Estimates, from a fitted model

For each compound: ML-estimated volume per atom [Å³]; ML-estimated Debye temperature Θ_D [kelvin]; ML-estimated thermal conductivity [W/(m K)]; ML-estimated linear expansion coefficient [×10⁻⁶ K⁻¹]
B<sub>3</sub>Mo<sub>2</sub>H<sub>17</sub>C<sub>6</sub>Se<sub>2</sub>O<sub>5</sub> is 10.8 280 2.61 22.0
ClO<sub>8</sub>Se<sub>2</sub>SmSr<sub>3</sub> is 17.0 300 1.19 17.3
H<sub>2</sub>PbC<sub>2</sub>O<sub>5</sub> is 11.3 270 1.37 23.6
ErGe2Zn2 is 18.7 300 15.6 15.5
As<sub>2</sub>PH<sub>5</sub>CO<sub>3</sub> is 12.0 250 1.45 25.1
Rb<sub>4</sub>Hf<sub>3</sub>Se<sub>14</sub> is 30 170 0.88 24.1
C<sub>4</sub>Rh<sub>4</sub>Tb is 12.3 390 11.7 8.0
La<sub>2</sub>TaInO<sub>7</sub> (Imma) is 13.9 420 1.50 9.1
MoH<sub>6</sub>C<sub>2</sub>SeS<sub>2</sub>O is 13.5 220 1.53 24.0
Mn2Ca2CoSe7 is 23 220 0.94 15.4
Cu<sub>3</sub>Ge<sub>4</sub>N<sub>20</sub>Cl<sub>12</sub> is 21 190 2.19 22.0
B7As2H7C2IBr (P21/c) is 14.1 260 3.63 21.4
Nd3B5O12 is 10.8 550 4.41 9.3
V<sub>6</sub>Co<sub>4</sub>Sr<sub>3</sub>O<sub>24</sub> is 13.0 390 2.43 9.4
LaZrSb is 28 230 7.7 11.0
CrH5Al6ICl2O4 is 16.1 330 2.96 13.2
VSbO is 15.6 320 5.4 12.4
N2H11Zn2C3Ru0.24P1.76O8 (P-1) is 9.3 340 1.30 22.0
As2CuTm0.04Y0.96 is 18.6 270 18.5 14.6
Yb<sub>2</sub>MgPd<sub>2</sub> is 22 190 28.0 17.0
AlNi<sub>2</sub>BO<sub>5</sub> is 8.9 690 6.6 9.6
SbPtAs is 19.9 330 9.6 8.4
Li<sub>2</sub>ZnSb<sub>2</sub>S<sub>7</sub> is 22 250 1.18 17.0
Ca2P2S7 is 23 300 1.53 13.6